cubic BiAuBa2 (space group Fm-3m, no. 225) | ML-r2SCAN shifted to the HSE06 gap | photon energy hν at the 1 per micron onset of direct absorption: 1.2 eV
monoclinic CrScGa2S6 (space group C2/c, no. 15) | ML-r2SCAN shifted to the HSE06 gap | photon energy hν at the 1 per micron onset of direct absorption: 2.3 eV
monoclinic K2Cs2B10O17 (space group C2/c, no. 15) | ML-r2SCAN shifted to the HSE06 gap | photon energy hν at the 1 per micron onset of direct absorption: 7.4 eV
rhombohedral CsKB2H8 (space group R-3m, no. 166) | ML-r2SCAN shifted to the HSE06 gap | photon energy hν at the 1 per micron onset of direct absorption: 7.2 eV
Rb2BaTa2O7 (space group C2/m) | ML-r2SCAN shifted to the HSE06 gap | photon energy hν at the 1 per micron onset of direct absorption: 4.8 eV
CeS2Se2 (space group C2/m) | ML-r2SCAN+rVV10 shifted to the HSE06 gap | photon energy hν at the 1 per micron onset of direct absorption: 1.6 eV
triclinic Zr4Ti2Si3Pb3O24 (space group P-1, no. 2) | ML-r2SCAN+rVV10 shifted to the HSE06 gap | photon energy hν at the 1 per micron onset of direct absorption: 3.5 eV
Ag8Al8TeS15 (space group C2) | ML-r2SCAN shifted to the HSE06 gap | photon energy hν at the 1 per micron onset of direct absorption: 3.0 eV
triclinic Sn2Sr3As2S10 (space group P-1, no. 2) | ML-r2SCAN+rVV10 shifted to the HSE06 gap | photon energy hν at the 1 per micron onset of direct absorption: 2.5 eV
monoclinic Sc2BCrSe6 (space group C2/c, no. 15) | ML-r2SCAN shifted to the HSE06 gap | photon energy hν at the 1 per micron onset of direct absorption: 1.4 eV
orthorhombic Nd2O5Ge (space group Cmcm, no. 63) | ML-r2SCAN shifted to the HSE06 gap | photon energy hν at the 1 per micron onset of direct absorption: 5.6 eV
Li3Ga2AlSe6 (space group I-4) | ML-r2SCAN shifted to the HSE06 gap | photon energy hν at the 1 per micron onset of direct absorption: 3.5 eV
orthorhombic BaCsPSe4 (space group Pnma, no. 62) | ML-r2SCAN+rVV10 shifted to the HSE06 gap | photon energy hν at the 1 per micron onset of direct absorption: 2.7 eV
MnAg2GeTe3Se (space group P21/c) | ML-r2SCAN+rVV10 shifted to the HSE06 gap | photon energy hν at the 1 per micron onset of direct absorption: 1.1 eV
tetragonal Si2AsIrSe5 (space group I4/mmm, no. 139) | ML-r2SCAN+rVV10 shifted to the HSE06 gap | photon energy hν at the 1 per micron onset of direct absorption: 1.9 eV
tetragonal Sc2La2BaO7 (space group P4_2/mnm, no. 136) | ML-r2SCAN shifted to the HSE06 gap | photon energy hν at the 1 per micron onset of direct absorption: 5.7 eV
monoclinic Mo6CdThLi2S25 (space group Pc, no. 7) | ML-r2SCAN+rVV10 shifted to the HSE06 gap | photon energy hν at the 1 per micron onset of direct absorption: 2.0 eV
monoclinic Al6Mg3Te3As4Se22S2 (space group P2_1, no. 4) | ML-r2SCAN shifted to the HSE06 gap | photon energy hν at the 1 per micron onset of direct absorption: 2.2 eV
triclinic C10H22PGa (space group P-1, no. 2) | ML-r2SCAN+rVV10 shifted to the HSE06 gap | photon energy hν at the 1 per micron onset of direct absorption: 5.5 eV
tetragonal TaBa2FeO6 (space group I4/m, no. 87) | ML-r2SCAN shifted to the HSE06 gap | photon energy hν at the 1 per micron onset of direct absorption: 3.7 eV
trigonal Sc3TeBr4Cl3 (space group P3m1, no. 156) | ML-r2SCAN+rVV10 shifted to the HSE06 gap | photon energy hν at the 1 per micron onset of direct absorption: 2.9 eV
triclinic Ga2CdSe3O (space group P1, no. 1) | ML-r2SCAN+rVV10 shifted to the HSE06 gap | photon energy hν at the 1 per micron onset of direct absorption: 2.4 eV
triclinic BaSi4P2Pb2O18 (space group P1, no. 1) | ML-r2SCAN shifted to the HSE06 gap | photon energy hν at the 1 per micron onset of direct absorption: 3.8 eV
triclinic Sn2SrLi2Te4 (space group P-1, no. 2) | ML-r2SCAN shifted to the HSE06 gap | photon energy hν at the 1 per micron onset of direct absorption: 1.6 eV
triclinic Sn6Ra3O12N2 (space group P-1, no. 2) | ML-r2SCAN shifted to the HSE06 gap | photon energy hν at the 1 per micron onset of direct absorption: 3.4 eV
orthorhombic SrPdS (space group Pca2_1, no. 29) | ML-r2SCAN shifted to the HSE06 gap | photon energy hν at the 1 per micron onset of direct absorption: 1.0 eV
trigonal Sc2P2Te5 (space group P-3m1, no. 164) | ML-r2SCAN+rVV10 shifted to the HSE06 gap | photon energy hν at the 1 per micron onset of direct absorption: 1.1 eV
monoclinic KLi2Ge2Cl7 (space group C2/m, no. 12) | ML-r2SCAN+rVV10 shifted to the HSE06 gap | photon energy hν at the 1 per micron onset of direct absorption: 3.7 eV
orthorhombic MoInN3 (space group Pmc2_1, no. 26) | ML-r2SCAN shifted to the HSE06 gap | photon energy hν at the 1 per micron onset of direct absorption: 2.4 eV
tetragonal Rb5S3 (space group I4/m, no. 87) | ML-r2SCAN+rVV10 shifted to the HSE06 gap | photon energy hν at the 1 per micron onset of direct absorption: 2.7 eV
triclinic PdH2Br4 (space group P-1, no. 2) | ML-r2SCAN+rVV10 shifted to the HSE06 gap | photon energy hν at the 1 per micron onset of direct absorption: 2.6 eV
monoclinic Sn3CaS4 (space group Pm, no. 6) | ML-r2SCAN+rVV10 shifted to the HSE06 gap | photon energy hν at the 1 per micron onset of direct absorption: 1.1 eV